Output of a DFT surrogate for known or invented materials.

## MgB7(011) (Imma) covered by TaB2(10-12) (P6/mmm)
ML-r2SCAN+rVV10 with HSE06 band edges results
remark: this method failed a lab check
electron barrier: 1.06 eV

## PbBi2S4(001) (Pnma) covered by Ta(110) (Im-3m)
ML-r2SCAN+rVV10 with HSE06 band edges results
remark: this method failed a lab check
electron barrier: -0.19 eV

## AlP(110) (F-43m) covered by PdCu3(111) (Pm-3m), fit 2
ML-r2SCAN+rVV10 with HSE06 band edges results
remark: this method failed a lab check
electron barrier: 0.75 eV

## InP(110) (F-43m) covered by PdCoO2(01-12) (R-3m)
ML-r2SCAN+rVV10 with HSE06 band edges results
remark: this method failed a lab check
electron barrier: 0.33 eV

## P(010) (Cmce) covered by LaZn(110) (Pm-3m)
ML-r2SCAN+rVV10 with HSE06 band edges results
remark: this method failed a lab check
electron barrier: 0.21 eV

## ScPdSb(110) (F-43m) covered by MgPd(110) (Pm-3m)
ML-r2SCAN+rVV10 with HSE06 band edges results
remark: this method failed a lab check
electron barrier: 0.43 eV

## TcP3(100) (Pnma) covered by LaBi(100) (Fm-3m)
ML-r2SCAN+rVV10 with HSE06 band edges results
remark: this method failed a lab check
electron barrier: 0.29 eV

## Y3TaO7(110) (C2221) covered by MnSb(10-11) (P63/mmc)
ML-r2SCAN+rVV10 with HSE06 band edges results
remark: this method failed a lab check
electron barrier: 0.94 eV

## PbZrO3(011) (Pbam) covered by Ag(100) (Fm-3m)
ML-r2SCAN+rVV10 with HSE06 band edges results
remark: this method failed a lab check
electron barrier: 1.05 eV

## ZnGeO3(0001) (R-3) covered by TiTe2(0001) (P-3m1), fit 2
ML-r2SCAN+rVV10 with HSE06 band edges results
remark: this method failed a lab check
electron barrier: 2.39 eV

## La2TiO5(100) (Pnma) covered by Cu2GeTe3(010) (Imm2)
ML-r2SCAN+rVV10 with HSE06 band edges results
remark: this method failed a lab check
electron barrier: 2.20 eV

## P-3m1 Ag2F(10-10) on R-3m RbDyS2(10-14)
ML-r2SCAN+rVV10 with HSE06 band edges results
remark: this method failed a lab check; 4f levels left out
electron barrier: 1.98 eV

## P63/mmc Ti2AlN(10-10) on R-3m NaTmS2(0001)
ML-r2SCAN+rVV10 with HSE06 band edges results
remark: this method failed a lab check; 4f levels left out
electron barrier: 1.78 eV

## La2Pd2O5(110) (P42/m) covered by TbHg(100) (Pm-3m)
ML-r2SCAN+rVV10 with HSE06 band edges results
remark: this method failed a lab check; 4f levels left out
electron barrier: 0.64 eV

## SiS2(010) (Ibam) covered by SrPd2(100) (Fd-3m)
ML-r2SCAN+rVV10 with HSE06 band edges results
remark: this method failed a lab check
electron barrier: 1.00 eV

## ZnO(10-10) (P63mc) covered by CoB(001) (Pnma)
ML-r2SCAN+rVV10 with HSE06 band edges results
remark: this method failed a lab check
electron barrier: 0.12 eV